Machine-learning estimates for possibly hypothetical materials (not first-principles results):

We ran ML-r²SCAN+rVV10 on Sb$_{67}$In$_{21}$Se$_{12}$ glass (remark: a learned potential made the glass) and found that its formation energy is -0.04 eV per atom. When amorphous Ga39Pt36Zn25 oxide is calculated with ML-r²SCAN+rVV10 (remark: a learned potential made the glass), the formation energy is -1.68 eV per atom. We ran ML-r²SCAN+rVV10 on Bi$_{47}$H$_{26}$Mo$_{17}$N$_{10}$ glass (ρ = 1.783 g/cm³) (remark: a learned potential made the glass) and found that its formation energy is 0.05 eV per atom. When amorphous Hf72Ni20Ti8 oxide is calculated with ML-r²SCAN+rVV10 (remark: a learned potential made the glass), the formation energy is -3.44 eV per atom. We ran ML-r²SCAN+rVV10 on HfO$_{2}$-BaO-Al$_{2}$O$_{3}$ glass (molar ratio 53.9:33.7:12.4) (remark: a learned potential made the glass) and found that its formation energy is -3.51 eV per atom. When P$_{40}$Se$_{39}$Ge$_{21}$ glass is calculated with ML-r²SCAN+rVV10 (remark: a learned potential made the glass), the formation energy is -0.02 eV per atom. We ran ML-r²SCAN+rVV10 on Si$_{0.46}$Y$_{0.24}$Al$_{0.21}$Zr$_{0.09}$O$_{1.34}$N$_{0.29}$ glass (remark: a learned potential made the glass) and found that its formation energy is -2.93 eV per atom. When In$_{2}$O$_{3}$-Ga$_{2}$O$_{3}$-ZnO glass (31.9 mol% ZnO and 22.7 mol% Ga$_{2}$O$_{3}$, balance In$_{2}$O$_{3}$) is calculated with ML-r²SCAN+rVV10 (remark: a learned potential made the glass), the formation energy is -1.80 eV per atom. We ran ML-r²SCAN on non-crystalline Co$_{86}$P$_{8}$Fe$_{6}$ (remark: a learned potential made the glass) and found that its formation energy is 0.02 eV per atom. When Si$_{0.19}$B$_{0.45}$N$_{0.17}$H$_{0.19}$ glass (ρ = 1.727 g/cm³) is calculated with ML-r²SCAN+rVV10 (remark: a learned potential made the glass), the formation energy is -0.17 eV per atom. When Te$_{63}$Si$_{24}$Ge$_{13}$ glass is calculated with ML-r²SCAN+rVV10 (remark: a learned potential made the glass), the formation energy is 0.04 eV per atom. When Ti$_{0.4}$Si$_{0.38}$Sn$_{0.22}$O$_{0.8}$N$_{0.8}$ glass is calculated with ML-r²SCAN+rVV10 (remark: a learned potential made the glass), the formation energy is -1.93 eV per atom. When Lu$_{2}$O$_{3}$-Ta$_{2}$O$_{5}$-HfO$_{2}$ glass (molar ratio 33.1:24.4:42.5) is calculated with ML-r²SCAN+rVV10 (remark: a learned potential made the glass), the formation energy is -3.54 eV per atom. We ran ML-r²SCAN on non-crystalline Co$_{47}$Fe$_{43}$Al$_{10}$ (remark: a learned potential made the glass) and found that its formation energy is -0.01 eV per atom. We ran ML-r²SCAN on N$_{67}$B$_{21}$P$_{12}$ glass (remark: a learned potential made the glass) and found that its formation energy is -0.83 eV per atom. We ran ML-r²SCAN+rVV10 on amorphous As43Ga26Se31 (remark: a learned potential made the glass) and found that its formation energy is -0.26 eV per atom. When amorphous B42Si33La25 oxide is calculated with ML-r²SCAN+rVV10 (remark: a learned potential made the glass), the formation energy is -3.04 eV per atom. When non-crystalline hafnium zinc yttrium oxynitride (Zn/(Hf+Zn+Y) = 0.17, Y/(Hf+Zn+Y) = 0.09, N/(N+O) = 0.34) is calculated with ML-r²SCAN+rVV10 (remark: a learned potential made the glass), the formation energy is -2.79 eV per atom. We ran ML-r²SCAN+rVV10 on Al$_{2}$O$_{3}$-B$_{2}$O$_{3}$-SiO$_{2}$ glass (molar ratio 43.8:21.5:34.7) (remark: a learned potential made the glass) and found that its formation energy is -2.96 eV per atom. When amorphous Bi83C11N6 at 2.417 g/cm³ is calculated with ML-r²SCAN+rVV10 (remark: a learned potential made the glass), the formation energy is 0.18 eV per atom. When B$_{0.86}$Ca$_{0.14}$O$_{0.48}$N$_{0.63}$ glass is calculated with ML-r²SCAN+rVV10 (remark: a learned potential made the glass), the formation energy is -1.69 eV per atom. When amorphous Ti69Nb31 oxide is calculated with ML-r²SCAN+rVV10 (remark: a learned potential made the glass), the formation energy is -3.14 eV per atom. We ran ML-r²SCAN+rVV10 on amorphous In41Si30Cu19Sn10 oxide (remark: a learned potential made the glass) and found that its formation energy is -2.12 eV per atom. We ran ML-r²SCAN+rVV10 on Si$_{67}$H$_{22}$Ti$_{11}$ glass (ρ = 2.014 g/cm³) (remark: a learned potential made the glass) and found that its formation energy is 0.08 eV per atom.